Surrogate-model predictions

Formula, Space group, System, Functional, Remark, Result
CuAu-I ordered InGaAs2, P-4m2, "single Si atom replacing Ga with Mo occupying one In site as its nearest neighbour, an ordered alloy", surrogate HSE06, shallow levels aren't counted, E(+2/+1) − E_VBM 0.31 eV
HfZrO4, Pc, "one C atom in place of a host Zr atom and substitutional Sr on the Hf site on neighbouring sites, an ordered alloy", ML-estimated HSE06, -, binding energy (positive if they attract) (C_Zr(-4) + Sr_Hf(-2) → C_Zr–Sr_Hf(-6)) -0.39 eV
bixbyite In2O3, Ia-3, N replacing an O atom next to substitutional P on the O sublattice, estimated HSE06, shallow levels aren't counted, E(+4/+2) − E_VBM 1.74 eV
monoclinic HfO2, -, "vacancy-mediated N_O (V_O partner), q = +1", ML-estimated r2SCAN, -, diffusion barrier 2.27 eV
2H-MoS2, P63/mmc, N_S-Mn_i complex, ML-predicted HSE06, -, equilibrium binding energy at the conduction band's bottom 0.93 eV
wurtzite ZnO, P63mc, Cl on O's site next to interstitial Zn, ML-estimated HSE06, shallow levels aren't counted, +3/+1 transition level relative to the CBM (downward) 0.22 eV
zinc-blende ZnS, -, complex of Ge substituting for Zn and Sn in place of one Zn atom, ML-HSE06, -, binding energy (positive if they attract) (Ge_Zn(0) + Sn_Zn(+2) → Ge_Zn–Sn_Zn(+2)) 0.36 eV
hafnon (HfSiO4), -, B_Hf-Mg_Hf pair, surrogate HSE06, shallow levels aren't counted, 0/-1 ionization level above the VBM 1.08 eV
β-Si3N4, P63/m, C_N-C_Si pair, estimated HSE06, -, neutral binding energy 1.45 eV
monoclinic ZrO2, -, 1NN complex of Ti at a site normally held by Zr with the Na interstitial, surrogate HSE06, -, energy released by the reaction Ti_Zr(+1) + Na_i(+1) → Ti_Zr–Na_i(+2) 0.27 eV
α-Al2O3, -, nearest-neighbour configuration of La at a site normally held by Al and an extra Na atom between lattice sites, estimated HSE06, shallow levels aren't counted, transition level below conduction band (+3/+2) 8.06 eV
SiC, -, "P atom at an interstitial site carrying total charge +1, 4H", ML-estimated r2SCAN, -, migration energy 1.61 eV
YF3, -, "B interstitial [+1], orthorhombic", surrogate r2SCAN, -, migration energy 1.01 eV
diamond cubic Si, Fd-3m, substitutional bismuth on the silicon sublattice paired with palladium replacing a silicon atom, ML-estimated HSE06, shallow levels aren't counted, +1/0 level relative to the VBM 0.5 eV
WS2, P63/mmc, "Cl_i carrying total charge +1, bulk 2H", ML-predicted HSE06, -, migration barrier 0.94 eV
cubic BN, -, Lu-on-B substitution adjacent to an extra Ni atom between lattice sites, estimated HSE06, -, binding energy (positive if they attract) (Fermi level at the conduction band's bottom) 1.4 eV
rutile (TiO2), -, B_Ti-Si_Ti pair, surrogate HSE06, -, energy gain upon B_Ti(+1) + Si_Ti(0) → B_Ti–Si_Ti(+1) 0.46 eV
diamond (C), -, substitutional B paired with a vanadium interstitial defect, surrogate HSE06, -, binding energy (positive if they attract) (between neutral defects) 5.25 eV
SiGe, F-43m, "interstitial Mn atoms [+2], ordered zinc-blende", ML-predicted r2SCAN, -, kinetic barrier to long-range diffusion 0.68 eV
MgO, -, "Br_O-V_O pair in charge state +3, rock-salt", ML-estimated r2SCAN, -, migration energy 2.42 eV
zinc-blende GaAs, -, Al at a site normally held by Ga with a single Te atom replacing As as its nearest neighbour, ML-predicted HSE06, -, fixed-charge binding energy (q = +1) -0.01 eV
wurtzite AlN, P63mc, Cd substituting for Al paired with a Li atom at an interstitial site, estimated HSE06, -, association energy for Cd_Al(-1) + Li_i(+1) → Cd_Al–Li_i(0) 0.82 eV
low quartz (SiO2), -, B in place of one Si atom paired with a P atom occupying an O site, estimated HSE06, shallow levels aren't counted, ε(+1/0) − E_V 2.79 eV
fluorite CaF2, -, extra H atom between lattice sites and an interstitial Mn atom side by side, ML-estimated HSE06, shallow levels aren't counted, -1/-2 thermodynamic level (from VBM) 8.89 eV